MgCo4Ti6 (I-42m) | ML-r²SCAN | predicted band gap 0.00 eV
B<sub>3</sub>Pd<sub>4</sub>Mg<sub>4</sub> (#71), (103) facet | ML-r²SCAN | work function 4.07 eV
CaMgCdIn2NiCl12 (P1) | ML-r²SCAN+U+rVV10 | mean electron mass 10.0 m_e
Y<sub>2</sub>CdS<sub>4</sub> (#62), (101) facet | ML-r²SCAN+rVV10 | ionization energy 5.86 eV